We used a machine-learned model to estimate what the named method would give for every value below; these are not calculations or measurements. Some random noise has been added.

Going by surrogate hybrid DFT (HSE06), the interstitial trapping energy (energy before capture minus energy after, neutral charge states throughout) for the complex formed when an extra iron atom between lattice sites joins a vacancy with three As on neighbouring lattice sites in diamond-cubic Ge (Fd-3m) should be 3.42 eV.
Surrogate hybrid DFT (HSE06) | diamond cubic Si (Fd-3m) containing an extra hafnium atom between lattice sites attached to a complex of one vacancy and four P on adjoining lattice sites | incremental binding energy (separate cluster and interstitial minus the combined complex, all neutral) | 2.06 eV
The value we adopt for the surrogate hybrid DFT (HSE06) trap binding energy (last interstitial only, all species neutral, positive if trapped) of a vacancy decorated with one In on adjacent substitutional sites in Si after capturing a single copper interstitial is 3.0 eV.
Within surrogate hybrid DFT (HSE06), the pair binding energy (positive = bound) for neutral pair from neutral constituents for the barium-tantalum pair (Ba_Si–Ta_i) in zinc-blende SiGe (alloy with ordered site occupancy) comes to 2.19 eV.
Checked the surrogate hybrid DFT (HSE06) E_bind (isolated defects minus complex) for neutral pair from neutral constituents for substitutional Pt next to the Mo interstitial in α-Ge and got 1.5 eV.
System: the sodium–lithium complex (Na_Si–Li_Si) in Si-I; functional: surrogate hybrid DFT (HSE06); binding energy E_b (neutral pair from neutral constituents, energy cost of separating the pair): 2.3 eV.
The surrogate hybrid DFT (HSE06) prediction for the binding energy (positive if bound) for neutral defects of interstitial Hf next to interstitial O in diamond cubic Si (Fd-3m) is 0.8 eV.
Q: What is the surrogate hybrid DFT (HSE06) full dissociation energy (cost of separating the cluster into a vacancy and individual dopants, all neutral) for the SSb3V complex in silicon? A: 7.38 eV.
For the E$_{bind}$ for neutral pair from neutral constituents (positive means attraction) for an indium substitutional neighboring a zinc interstitial defect in diamond-cubic germanium (Fd$\bar{3}$m, #227), the surrogate hybrid DFT (HSE06) value is about 1.1 eV.
In this work, the E_bind (neutral defects, isolated defects minus complex) for a Pd_Ge-F_i pair in germanium (Ge) at the surrogate hybrid DFT (HSE06) level is 0.7 eV.
For platinum at an interstitial site added to a monovacancy with three B substituted in its first shell in diamond cubic Si (Fd-3m), surrogate hybrid DFT (HSE06) gives the interstitial trapping energy (energy before capture minus energy after, neutral charge states throughout) as 4.0 eV.
Note on a defect pair of a Li interstitial defect and vanadium at the Si position in zinc-blende SiGe (atomically ordered alloy): Eb (> 0 is attractive) for neutral defects with surrogate hybrid DFT (HSE06) is 0.9 eV.
The surrogate hybrid DFT (HSE06) binding energy of the complex (neutral defects, isolated defects minus complex) for the W–S complex (W_{Ge}–S_{Si}) in zinc-blende Si0.5Ge0.5 (F-43m, alloy in an ordered configuration) is 1.7 eV.
Surrogate hybrid DFT (HSE06) predicts the binding energy of the complex (> 0 is attractive) for neutral pair from neutral constituents for a Si vacancy next to a Ba dopant on a Si site in zinc blende Si<sub>0.5</sub>Ge<sub>0.5</sub> (an ordered alloy) to be 3.1 eV.
Evaluating the binding energy Eb (neutral pair from neutral constituents, isolated defects minus complex) for the Mo_Si–Ti_Si center in diamond cubic Si (No. 227) with surrogate hybrid DFT (HSE06) gives about 2.1 eV.
Surrogate hybrid DFT (HSE06) puts the binding energy (positive if they attract) (between neutral defects) for Sb on Ge's site next to Zr on Ge's site in diamond-cubic Ge (Fd-3m) at about 1.0 eV.
Applied to a monovacancy with two S and one C substituted in its first shell in diamond-cubic Ge (Fd-3m) (remark: all defects neutral), surrogate hybrid DFT (HSE06) gives the total binding energy as 4.7 eV.
